According to ML-RPBE, the (010) surface of orthorhombic titanium aluminum silicide TiAlSi (#63) has an energy of nitrogen adsorption with the revised Perdew–Burke–Ernzerhof (RPBE) functional of -0.59 eV.